Surrogate-model predictions

rutile GeO2 (space group No. 136), Mo interstitial migration, singly positive by ML-estimated r2SCAN -> migration barrier 1.67 eV
hexagonal La2O3 (space group No. 164), Te interstitial migration, doubly negative by ML-estimated r2SCAN -> migration barrier 0.95 eV
cubic ZnS, In atom occupying a Zn lattice site paired with interstitial vanadium by estimated HSE06 -> pairing energy (p-type limit, EF = Ev, > 0 is attractive) -0.85 eV
rutile TiO2 (space group No. 136), Pd interstitial migration, net charge 0 by surrogate r2SCAN -> migration barrier 0.73 eV
HfO2 (space group Pca21), Mg migration by the interstitial mechanism, polar orthorhombic, charge 0 by surrogate r2SCAN -> migration barrier 1.8 eV
Si, P–Cr complex (P_Si–Cr_i) by surrogate HSE06 -> pairing energy (neutral defects, > 0 is attractive) 0.16 eV
α-Al2O3 (space group No. 167), Nb–F complex (Nb_Al–F_i) by ML-estimated HSE06 (remark: shallow levels aren't counted) -> (−/2−) charge transition level above the VBM 7.52 eV
HfSiO4 (space group I41/amd), N on O's site next to Ti on Hf's site by ML-estimated HSE06 (remark: shallow levels aren't counted) -> (+/0) charge transition level above the VBM 1.6 eV
bixbyite Sc2O3 (space group No. 206), Mn interstitial migration, triply positive by surrogate r2SCAN -> migration barrier 1.31 eV
AlN, Mo–Sc complex (Mo_Al–Sc_Al) by estimated HSE06 (remark: shallow levels aren't counted) -> (0/−) charge transition level below the CBM 1.09 eV
zinc-blende Si0.5Ge0.5, Ga–In complex (Ga_Si–In_Si), an ordered alloy by ML-HSE06 -> pairing energy ((Ga_Si-In_Si)^- from Ga_Si^- + In_Si^- + h⁺, > 0 is attractive) -0.08 eV
GaN, Ta interstitial migration, net charge +4 by ML-predicted r2SCAN -> migration barrier 1.62 eV
bixbyite In2O3, Ta–Cl complex (Ta_In–Cl_i) by ML-estimated HSE06 -> pairing energy (neutral defects, > 0 is attractive) -0.58 eV
GaAs, B–Be complex (B_Ga–Be_i) by estimated HSE06 -> pairing energy (neutral defects, > 0 is attractive) 0.67 eV
hexagonal BN (space group No. 194), Cu interstitial migration, doubly positive by ML-r2SCAN -> migration barrier 0.25 eV
alpha-quartz SiO2 (space group No. 154), Ga–N complex (Ga_Si–N_i) by surrogate HSE06 -> pairing energy (n-type limit, EF = Ec, > 0 is attractive) -1.19 eV
monoclinic InGaZnO4 (space group No. 10), vacancy–Fe complex (V_In–Fe_i), an ordered alloy by surrogate HSE06 (remark: shallow levels aren't counted) -> (+/0) charge transition level above the VBM 1.48 eV
4H-SiC, Sn–Fe complex (Sn_Si–Fe_i) by ML-predicted HSE06 -> pairing energy ((Sn_Si-Fe_i)^0 from Sn_Si^0 + Fe_i^0, > 0 is attractive) 0.07 eV
monoclinic ordered Hf0.5Zr0.5O2 (space group No. 7), Ag–Fe complex (Ag_Hf–Fe_i), an ordered alloy by ML-predicted HSE06 -> pairing energy (neutral defects, > 0 is attractive) 6.51 eV
cubic BAs (space group No. 216), F–Cu complex (F_As–Cu_i) by surrogate HSE06 -> pairing energy (neutral defects, > 0 is attractive) 2.11 eV
β-Ga2O3 (space group No. 12), diffusion of Ga-site Cd via Ga vacancies, net charge -4 by ML-predicted r2SCAN -> migration barrier 1.97 eV
monoclinic ZrO2 (space group P21/c), Na on Zr's site next to Ta on Zr's site by ML-HSE06 (remark: shallow levels aren't counted) -> (2−/3−) charge transition level above the VBM 5.17 eV
MgO, diffusion of Mg-site Ge via Mg vacancies, net charge 0 by surrogate HSE06 -> migration barrier 2.65 eV
zinc-blende InP (space group F-43m), Mg on In's site next to Na on In's site by ML-estimated HSE06 -> pairing energy ((Mg_In-Na_In)^3- from Mg_In^- + Na_In^2-, > 0 is attractive) -0.59 eV